Predictions of a model fitted to DFT for possibly hypothetical materials (not first-principles results):

monoclinic SnRuBS4 in P2_1, No. 4 / ML-r2SCAN+rVV10 / hydrostatic pressure coefficient of the energy gap -57 meV/GPa
monoclinic C10H16Eu2Mo4N2O22 in C2, No. 5 / ML-r2SCAN+U / hydrostatic pressure coefficient of the energy gap 26 meV/GPa
HfCdO4 in P21/c / ML-r2SCAN+U / hydrostatic pressure coefficient of the energy gap 20 meV/GPa
monoclinic Bi2O(SeO3)2 in C2/c, No. 15 / ML-DFT (r2SCAN) / hydrostatic pressure coefficient of the energy gap 2 meV/GPa
monoclinic ordered Cs0.5Rb0.125K0.375F in P2_1/c, No. 14 / ML-DFT (r2SCAN) / hydrostatic pressure coefficient of the energy gap 137 meV/GPa
tetragonal Sr2CuO2F2 in I4/mmm, No. 139 / ML-DFT (r2SCAN) / hydrostatic pressure coefficient of the energy gap 6 meV/GPa
CaMgNi(PO4)2 in Cmc21 / ML-r2SCAN+U / hydrostatic pressure coefficient of the energy gap 10 meV/GPa
triclinic DyZr2ScSb2O12 in P-1, No. 2 / ML-DFT (r2SCAN) (remark: 4f levels left out) / hydrostatic pressure coefficient of the energy gap 33 meV/GPa
tetragonal Ra2SrMoO6 in I4/m, No. 87 / ML-DFT (r2SCAN) / hydrostatic pressure coefficient of the energy gap 13 meV/GPa
triclinic C11H14N4 in P-1, No. 2 / ML-r2SCAN+rVV10 / hydrostatic pressure coefficient of the energy gap -91 meV/GPa
orthorhombic C3H7NS in P2_12_12_1, No. 19 / ML-r2SCAN+rVV10 / hydrostatic pressure coefficient of the energy gap -82 meV/GPa
BaRaHfGeO6 in C2 / ML-r2SCAN+U+rVV10 / hydrostatic pressure coefficient of the energy gap 61 meV/GPa
SrBiS2F in R3m / ML-r2SCAN+rVV10 / hydrostatic pressure coefficient of the energy gap -33 meV/GPa
triclinic Sb6H6N2O3 in P-1, No. 2 / ML-r2SCAN+rVV10 / hydrostatic pressure coefficient of the energy gap -160 meV/GPa
FeAs2Se4 in C2/m / ML-r2SCAN+rVV10 / hydrostatic pressure coefficient of the energy gap -19 meV/GPa
monoclinic Mn3Cr2MoO12 in P2/c, No. 13 / ML-r2SCAN+U / hydrostatic pressure coefficient of the energy gap -2 meV/GPa
KLuF4 in I41/amd / ML-DFT (r2SCAN) / hydrostatic pressure coefficient of the energy gap 67 meV/GPa
tetragonal Ti2Pt2GaLi in I-42d, No. 122 / ML-DFT (r2SCAN) / hydrostatic pressure coefficient of the energy gap 4 meV/GPa
monoclinic Sr5(AsO4)2(SO4)S in Pm, No. 6 / ML-DFT (r2SCAN) / hydrostatic pressure coefficient of the energy gap 43 meV/GPa
orthorhombic nickel oxyhydroxide in Pnma, No. 62 / ML-r2SCAN+U / hydrostatic pressure coefficient of the energy gap -9 meV/GPa
monoclinic CaAl2F8 in C2/m, No. 12 / ML-DFT (r2SCAN) / hydrostatic pressure coefficient of the energy gap 60 meV/GPa
orthorhombic Fr2AuAs in Cmcm, No. 63 / ML-r2SCAN+rVV10 / hydrostatic pressure coefficient of the energy gap -9 meV/GPa
K3La3Cr4Mo2O24 in C2 / ML-DFT (r2SCAN) / hydrostatic pressure coefficient of the energy gap -18 meV/GPa
tetragonal BaV4CrIr2O15 in P4mm, No. 99 / ML-r2SCAN+U / hydrostatic pressure coefficient of the energy gap -6 meV/GPa
trigonal ZnSi2Ag10WO21 in P-3, No. 147 / ML-r2SCAN+U / hydrostatic pressure coefficient of the energy gap 11 meV/GPa
orthorhombic Co2O2(AsO4) in P2_12_12_1, No. 19 / ML-r2SCAN+U / hydrostatic pressure coefficient of the energy gap -5 meV/GPa
MgTi2NiIr2Ge2 in P-4m2 / ML-DFT (r2SCAN) / hydrostatic pressure coefficient of the energy gap 3 meV/GPa
hexagonal ErInS2 in P6_3/mmc, No. 194 / ML-DFT (r2SCAN) (remark: 4f levels left out) / hydrostatic pressure coefficient of the energy gap -85 meV/GPa
orthorhombic V7AsSe2S14F8 in Cmmm, No. 65 / ML-DFT (r2SCAN) / hydrostatic pressure coefficient of the energy gap -35 meV/GPa
trigonal YHfONS in P3m1, No. 156 / ML-DFT (r2SCAN) / hydrostatic pressure coefficient of the energy gap 4 meV/GPa
trigonal TlGdV2O8 in P3m1, No. 156 / ML-DFT (r2SCAN) / hydrostatic pressure coefficient of the energy gap 23 meV/GPa
GaAsSe2S2 in P21/c / ML-r2SCAN+rVV10 / hydrostatic pressure coefficient of the energy gap -173 meV/GPa